Surrogate-model predictions

When Ti₃AlN(110) on a Cu₃Ge(100) substrate is calculated with ML-r²SCAN+rVV10, the ideal work of separation (W_sep) is 3.69 J m-2.